formula & functional & remark & valence band offset (first layer relative to the second layer) [eV] \\
\hline
In0.6875Al0.3125As0.75Sb0.25/In0.4375Al0.5625Sb heterojunction, (001) orientation, at the in-plane lattice constant of GaSb & ML-HSE06 + SOC & this method failed a lab check & -0.4 \\
GaAs0.5625Sb0.4375/In0.125Al0.875P heterojunction, (001) orientation, at the in-plane lattice constant of InP & ML-HSE06 + SOC & this method failed a lab check & 1.0 \\
In0.375Ga0.625As/Ge heterojunction, (110) orientation, at the in-plane lattice constant of Si0.3125Ge0.6875 & ML-HSE06 + SOC & this method failed a lab check & -0.4 \\
CdS0.375Se0.625/GaAs heterojunction, (110) orientation, at the in-plane lattice constant of GaSb & ML-HSE06 + SOC & this method failed a lab check & -1.2 \\